Learned estimates of DFT results for real and hypothetical materials:

At the ML-r2SCAN level, In5Al4 (space group P63/mcm) shows an ε2^inter(3 eV) of 4.9.
According to ML-r2SCAN, Sc4Co3Al (space group #123) has an ε2^inter(3 eV) of 17.
According to ML-r2SCAN, LaScZnGaCo2 (space group #20) has an ε2^inter(3 eV) of 14.
At the ML-r2SCAN level, Mg2Ni3Ag (space group #194) shows an ε2^inter(3 eV) of 10.
According to ML-r²SCAN+rVV10, Bi4Se3S (space group #65) has an ε2^inter(3 eV) of 21.
According to ML-r2SCAN, Y2MnNiSi2 (space group P21/m) has an ε2^inter(3 eV) of 12.
According to ML-r2SCAN, Ta3CrIrRhW7 (space group P-4m2) has an ε2^inter(3 eV) of 22.
According to ML-r2SCAN, Hf2NbC3 (space group #62) has an ε2^inter(3 eV) of 13.
At the ML-r2SCAN level, TaV4Mo5 (space group #123) shows an ε2^inter(3 eV) of 23.
According to ML-r2SCAN, W2NiV (space group #166) has an ε2^inter(3 eV) of 23.
According to ML-r2SCAN, YbCu4Zn8 (space group I4/mmm) has an ε2^inter(3 eV) of 9.
At the ML-r2SCAN level, Ba8Al3GaAg12 (space group #139) shows an ε2^inter(3 eV) of 6.1.